Estimates, from a fitted model

Each compound, then its ML-estimated thermal conductivity [W/(m K)]
Sn₀.₂₁Ca₀.₇₉S 2.04
Mg₃Be₃Si₃Sb₈ 6.0
Sr₄MoH₁₂Se₃O₂₁ 1.15
Zn0.85Mg0.15Se 4.50
Ba₄P₂O 0.84
CeOPSe₂ (#129) 1.23
AlSe (#194) 14.1
SrCdO₂ 4.08